Q: What does ML-r²SCAN give for a LaCu2/Si(110) stack?
A: The interfacial energy is -0.36 J m-2.

Q: What does ML-r²SCAN give for a CrSi/c-BN(110) stack?
A: The interfacial energy is 4.04 J m-2.

Q: What does ML-r²SCAN give for a V5Si3/AlN(0001) stack?
A: The interfacial energy is 2.97 J m-2.

Task: estimate the ML-r²SCAN result for a PdZn/BeTe(110) stack.
Answer: interfacial energy 1.06 J m-2

Q: What does ML-r²SCAN give for LaSi on GaN(0001)?
A: The interfacial energy is 0.74 J m-2.

Q: What does ML-r²SCAN give for a VNi3/AlGaSb2(001) stack?
A: The interfacial energy is 0.66 J m-2.

Q: What does ML-r²SCAN give for a ScB2/Si(111) stack, with segregated S?
A: The interfacial energy is 0.75 J m-2.

Q: What does ML-r²SCAN give for a CoGa/ZnO(10-10) stack?
A: The interfacial energy is 1.06 J m-2.

Task: estimate the ML-r²SCAN result for a Cr3Ge/InAlAs2(110) stack.
Answer: interfacial energy 1.77 J m-2

Task: estimate the ML-r²SCAN result for a Fe5Si3/AlN(0001) stack.
Answer: interfacial energy 2.86 J m-2

Q: What does ML-r²SCAN give for a TiAl/Si(001) stack, with segregated Se?
A: The interfacial energy is 0.37 J m-2.

Q: What does ML-r²SCAN give for a ScPd2Ga/InGaAs2(110) stack?
A: The interfacial energy is 0.42 J m-2.